Surrogate-model predictions

We ran estimated r2SCAN+rVV10 on a fcc Cu(111)/orthorhombic Pd<sub>3</sub>S(111) junction and found that its work of separation per unit area is 3.06 J m-2.
When Fm-3m LuS(100) on Fd-3m LuIr2(111) is calculated with estimated r2SCAN+rVV10, the work of separation per unit area is 3.01 J m-2.